Machine-learning estimates, not calculations

Calculations on a pair made of an interstitial cobalt atom and a carbon-on-gallium substitution in zincblende gallium phosphide [F-43m, no. 216] with estimated HSE06 hybrid DFT (remark: shallow levels aren't counted) yield a (0/-) CTL above the VBM of 2.03 eV. With surrogate HSE06 hybrid DFT, we obtain for a pair made of substitutional indium and substitutional barium in cubic carbon (C) [Fd-3m, no. 227] (remark: shallow levels aren't counted) a (2+/+) CTL above the VBM of 0.31 eV. Calculations on a pair made of a manganese-on-zirconium substitution and a hafnium-on-zirconium substitution in m-zirconia with surrogate HSE06 hybrid DFT (remark: shallow levels aren't counted) yield a (2+/+) CTL above the VBM of 0.54 eV. With estimated HSE06 hybrid DFT, we obtain for a pair made of an interstitial carbon atom and substitutional gallium in germanium-I (remark: shallow levels aren't counted) a (0/-) CTL above the VBM of 0.49 eV. With ML-HSE06 hybrid DFT, we obtain for a pair made of an indium-on-hafnium substitution and a carbon-on-hafnium substitution in monoclinic hafnium oxide [P21/c, no. 14] (remark: shallow levels aren't counted) a (-/3-) CTL above the VBM of 4.39 eV. With surrogate HSE06 hybrid DFT, we obtain for Hf on Al's site next to interstitial Cu in theta-Al2O3 [C2/m] (remark: shallow levels aren't counted) a (-/2-) CTL above the VBM of 6.39 eV. Calculations on a pair made of an interstitial fluorine atom and an interstitial cobalt atom in cubic zinc selenide with estimated HSE06 hybrid DFT (remark: shallow levels aren't counted) yield a (+/0) CTL above the VBM of 0.78 eV. With estimated HSE06 hybrid DFT, we obtain for a pair made of an interstitial hydrogen atom and an interstitial cobalt atom in silicon-I (remark: shallow levels aren't counted) a (2+/0) CTL above the VBM of 0.06 eV. With ML-predicted HSE06 hybrid DFT, we obtain for a pair made of a nitrogen self-interstitial and a tantalum-on-gallium substitution in wurtzite gallium nitride [P63mc, no. 186] (remark: shallow levels aren't counted) a (3+/2+) CTL above the VBM of 0.19 eV. Calculations on a pair made of a chlorine-on-carbon substitution and a bismuth-on-silicon substitution in 4H-silicon carbide with estimated HSE06 hybrid DFT (remark: shallow levels aren't counted) yield a (2+/+) CTL above the VBM of 2.17 eV. With ML-predicted HSE06 hybrid DFT, we obtain for a pair made of a zirconium-on-magnesium substitution and an aluminum-on-magnesium substitution in cubic magnesium oxide (MgO) [Fm-3m, no. 225] (remark: shallow levels aren't counted) a (2+/+) CTL above the VBM of 5.09 eV. With ML-estimated HSE06 hybrid DFT, we obtain for a pair made of an oxygen self-interstitial and a boron-on-silicon substitution in low quartz (silica) (remark: shallow levels aren't counted) a (-/3-) CTL above the VBM of 5.49 eV. With ML-estimated HSE06 hybrid DFT, we obtain for Ag on Ti's site next to Na on Ti's site in rutile TiO2 [P42/mnm] (remark: shallow levels aren't counted) a (-/2-) CTL above the VBM of 0.61 eV. With ML-estimated HSE06 hybrid DFT, we obtain for a pair made of a nitrogen vacancy defect and a molybdenum-on-aluminum substitution in w-aluminum nitride (remark: shallow levels aren't counted) a (-/2-) CTL above the VBM of 4.75 eV. With ML-HSE06 hybrid DFT, we obtain for O on S's site next to a vacancy of Zn in zinc-blende ZnS [F-43m] (remark: shallow levels aren't counted) a (2+/+) CTL above the VBM of 0.07 eV. Calculations on a pair made of an interstitial chromium atom and an oxygen-on-nitrogen substitution in cubic boron nitride with surrogate HSE06 hybrid DFT (remark: shallow levels aren't counted) yield a (0/-) CTL above the VBM of 5.47 eV.